Estimated by a model fitted to DFT

{"formula": "bulk 2H-WS2", "case": "Nb on the W site next to an extra, interstitial Li atom", "xc": "estimated HSE06", "neutral complex dissociation energy [eV]": 1.97}